Machine-learning estimates for known or invented materials (not calculations):

Compound, Symmetry, Functional, Vibrational free energy (298 K) [meV/atom]
calcium magnesium silicide CaMg4Si3, C2/m, ML-r²SCAN, 2
Zn4InAg2BiS8, I-42m, ML-r2SCAN+rVV10, -25
CaSn(BO3)2, R-3, ML-r²SCAN, 79
MnFe2Cl8, C2/m, ML-r2SCAN+U+rVV10, -26
magnesium nickel oxide Mg2Ni3O8, P-1, ML-r2SCAN+U, 67
thallium phosphide TlP2, P21/c, ML-r²SCAN, -30
rubidium silver fluoride RbAgF4, I4/mcm, ML-r²SCAN, -16
scandium hafnium nitride Sc2Hf3N4, P-3m1, ML-r²SCAN, 33
Sr4Al2SiMo2H6O18, C2/c, ML-r²SCAN, 90
magnesium strontium telluride MgSr3Te4, Pm-3m, ML-r2SCAN+rVV10, -63
barium strontium calcium telluride Ba3Sr2CaTe6, C2/m, ML-r2SCAN+rVV10, -66
Al12NpPrSr2O23, P21/c, ML-r²SCAN, 62
magnesium scandium fluoride MgScF5, C2/c, ML-r²SCAN, 26
Cd2La3Sb3O14, P21/c, ML-r²SCAN, 29
scandium titanium sulfide ScTi17S21, P63/mmc, ML-r2SCAN+rVV10, 18
rubidium strontium beryllium hydride Rb2SrBeH6, P21, ML-r²SCAN, 80